Neural-network predictions for materials that may not exist:

1. RhAuPd4 in C2/m: ML-r²SCAN real part of the dielectric constant at a wavelength of 633 nm -16.5
2. Ni(Te2)H in C222_1: ML-r2SCAN+U real part of the dielectric constant at a wavelength of 633 nm -1.8
3. HoTi12 in I-4m2: ML-r²SCAN real part of the dielectric constant at a wavelength of 633 nm -1.3
4. Hf2Pd2Zn in P4/mbm: ML-r²SCAN real part of the dielectric constant at a wavelength of 633 nm -0.2
5. ScPt2Nb in Pmmn: ML-r²SCAN real part of the dielectric constant at a wavelength of 633 nm -0.9
6. Ni2TaGa in P4/mmm: ML-r²SCAN real part of the dielectric constant at a wavelength of 633 nm 0.7
7. Sc3VGeSi7 in Pmm2: ML-r²SCAN real part of the dielectric constant at a wavelength of 633 nm 2.6
8. SrCa2SnO in P4/mmm: ML-r²SCAN real part of the dielectric constant at a wavelength of 633 nm 9.8
9. Y3IrC in Cmcm: ML-r²SCAN real part of the dielectric constant at a wavelength of 633 nm 4.1
10. TiMnAs in P-62m: ML-r²SCAN real part of the dielectric constant at a wavelength of 633 nm 1.6
11. Er3PdAuIn3 in P-6: ML-r²SCAN real part of the dielectric constant at a wavelength of 633 nm -5.9
12. TeAuCo6 in P-6m2: ML-r²SCAN real part of the dielectric constant at a wavelength of 633 nm -7.3
13. Ca3TlAs in Pm-3m: ML-r²SCAN real part of the dielectric constant at a wavelength of 633 nm -0.2
14. Mg4Nb12Zn5Sn19 in P2: ML-r²SCAN real part of the dielectric constant at a wavelength of 633 nm 9.2
15. La2Pd3PtAl4 in P-4m2: ML-r²SCAN real part of the dielectric constant at a wavelength of 633 nm -7.8
16. TiCo3Ir2Ga2 in P-4m2: ML-r²SCAN real part of the dielectric constant at a wavelength of 633 nm 13.4
17. Mg6In5Sn in Cmmm: ML-r²SCAN real part of the dielectric constant at a wavelength of 633 nm -21.9
18. RhNiZn2Ga in P4mm: ML-r²SCAN real part of the dielectric constant at a wavelength of 633 nm -4.4
19. Mg2SiGa9 in P4/mmm: ML-r²SCAN real part of the dielectric constant at a wavelength of 633 nm -49.1
20. CaMgAuZr in C2/m: ML-r²SCAN real part of the dielectric constant at a wavelength of 633 nm -4.5
21. LaMgPd2 in Cmmm: ML-r²SCAN real part of the dielectric constant at a wavelength of 633 nm -4.5
22. Ba2AsZn in R3m: ML-r2SCAN+rVV10 real part of the dielectric constant at a wavelength of 633 nm 5.4
23. YZr3Sc2InAg12 in P63/mmc: ML-r²SCAN real part of the dielectric constant at a wavelength of 633 nm -6.6
24. YbGa3 in P6_3/mmc: ML-r²SCAN real part of the dielectric constant at a wavelength of 633 nm -10.8
25. Sc14V4Au7N10 in Cmcm: ML-r²SCAN real part of the dielectric constant at a wavelength of 633 nm 1.4
26. CaYPd3 in Cmcm: ML-r²SCAN real part of the dielectric constant at a wavelength of 633 nm -0.6
27. Ga4Mg3Al2 in P2/m: ML-r²SCAN real part of the dielectric constant at a wavelength of 633 nm -30.7
28. Pd5CuSe2 in I4/mmm: ML-r2SCAN+rVV10 real part of the dielectric constant at a wavelength of 633 nm -3.6
29. CaAgZnSn2 in I-4m2: ML-r²SCAN real part of the dielectric constant at a wavelength of 633 nm 5.2
30. YNi4Al in Cmmm: ML-r²SCAN real part of the dielectric constant at a wavelength of 633 nm -8.9
31. CsBa4Si4Ge2 in Immm: ML-r²SCAN real part of the dielectric constant at a wavelength of 633 nm 7.7
32. LaMg2Ni2 in C2/m: ML-r²SCAN real part of the dielectric constant at a wavelength of 633 nm -5.5